# Approximate values from a learned model for materials that may not exist (not simulated directly)

[ML-r²SCAN] TiSb2OS4 (111) (space group Cmcm): valence band maximum below the vacuum level = 5.46 eV
[ML-r2SCAN+rVV10] Na3ScSe3 (sodium scandium selenide) (space group P2_1/m), (001) surface: valence band maximum below the vacuum level = 4.02 eV